{"compound": "amorphous Fe62P21Ca17", "method": "ML-DFT-r2SCAN", "remark": "a learned potential made the glass", "average coordination number": 11.4}
{"compound": "amorphous Fe61H39 at 1.707 g/cm³", "method": "ML-r2SCAN+rVV10", "remark": "a learned potential made the glass; the potential biases the coordination", "average coordination number": 8.8}
{"compound": "non-crystalline Si49Ir45Au6", "method": "ML-DFT-r2SCAN", "remark": "a learned potential made the glass", "average coordination number": 9.7}
{"compound": "non-crystalline Sb19Ga10Se26Te45", "method": "ML-r2SCAN+rVV10", "remark": "a learned potential made the glass", "average coordination number": 2.6}